Y2Ni9Ge (Pmc21) by ML-DFT (r2SCAN) -> Curie–Weiss θ 105 K
Mg2MnAl2CuO8 (R3m) by ML-r2SCAN+U -> logarithmic volume derivative of the magnetic moment 0.38